# ML estimates (not first-principles results)

Calculations on the Al2O3–V3Zr interface with ML-r2SCAN (remark: a learned potential made the glass; this method failed a lab check) yield an EWF of 3.65 eV.
With ML-r2SCAN, we obtain for YAu on a Si (001) substrate, with Y segregation an areal energy density of the interface of 0.01 J/m^2.
With ML-HSE06, we obtain for amorphous Si56Y23Ta21 oxide (remark: a learned potential made the glass) a predicted band gap Eg including band-tail states of 5.25 eV.
With ML-r²SCAN+rVV10, we obtain for ReTa5O12(SO4)4 (space group P-1) a shear modulus of 37.8 GPa.
With an ML model of a learned potential, we obtain for amorphous Sb21Ge9Se70 a mass per unit volume of 4.74 g/cm³.
Calculations on Pm2Mg2Se (space group R-3m) with ML-HSE06+D3 yield a formation energy from the elements of -0.80 eV per atom.
With ML-r2SCAN, we obtain for Nb in W at 600 K an intergranular segregation free energy of -0.33 eV.
With ML-PBEsol, we obtain for BaCa2Y9C18 (space group R3c) a bulk modulus K of 95 GPa.
Calculations on Ag2ICl6 (space group C2/c) with ML-r²SCAN+rVV10 yield a predicted VBM–CBM gap of 0.00 eV.
With ML-r2SCAN, we obtain for melt-quenched amorphous Hf0.88Ni0.12 (remark: a learned potential made the glass) an energy of formation from the elements of 0.00 eV per atom.
Calculations on glassy Se0.65Sb0.21S0.08Si0.06 with an ML model of a learned potential yield a mass per unit volume of 4.48 g/cm³.
Calculations on a (001) slab of Y4BiSe4 (space group I4/m) with ML-r2SCAN yield an electron work function of 3.20 eV.
With ML-HSE06, we obtain for Fr3OCl (space group Pm-3m) a predicted VBM–CBM gap of 1.47 eV.
With an ML model of a dielectric-dependent hybrid+SOC, we obtain for the β-Al0.5In0.25Ga1.25O3/β-(InxGa1−x)2O3 (x = 0.25) interface (substrate: β-Ga2O3(010)) (remark: this method failed a lab check) a hole barrier from β-Al0.5In0.25Ga1.25O3 into β-In0.5Ga1.5O3 of 0.05 eV.
With ML-r2SCAN, we obtain for PbBe4HfO7 (space group P2_1/c) a bulk modulus K of 163 GPa.
With ML-r²SCAN with hybrid band edges, we obtain for a film of Mg0.9Al0.1O1.05 on 4H-SiC (remark: a learned potential made the glass; this method failed a lab check) an electron injection barrier of -0.04 eV.
With ML-r2SCAN, we obtain for Ca2Cu3Ga4 (space group Fmmm) a free-carrier plasma frequency of 5.22 eV.
With ML-r²SCAN, quasi-harmonic to first order, we obtain for La9Bi2Se8 (space group P2/m) a mean linear thermal expansion coefficient at 300 K from r2SCAN of 10.8 10⁻⁶/K.
Calculations on La2Hf4Zn22In6Co (space group Cmm2) with ML-r2SCAN yield an αV/3 at 300 K of 15.8 10⁻⁶/K.
With ML-r2SCAN, we obtain for Y12Sc9Sn2O11 (space group Cmmm) an electrical resistivity at 300 K of 89 micro-ohm cm.
Calculations on LaY5Al6 (space group P-3m1) with ML-r2SCAN yield a free-carrier plasma frequency of 3.19 eV.
With ML-r2SCAN, we obtain for a (100) slab of Y2GeTe4 (space group C2/m) a VBM depth below vacuum of 5.24 eV.
Calculations on BaCr5As2 (space group Immm) with ML-r2SCAN yield a formation energy from the elements of -0.27 eV per atom.
Calculations on SbTeSe (space group P-1) with ML-r2SCAN yield an optical dielectric constant calculated with r2SCAN of 18.2.